Surrogate-model predictions for materials that may not exist:

We ran ML-HSE06 with spin–orbit coupling on an In0.4375Al0.4375Ga0.125P/HgxZn1−xS (x = 0.5) heterostructure, (001) orientation, at the in-plane lattice constant of GaAs (remark: this method failed a lab check) and found that its valence band offset (first layer relative to the second layer) is 0.34 eV.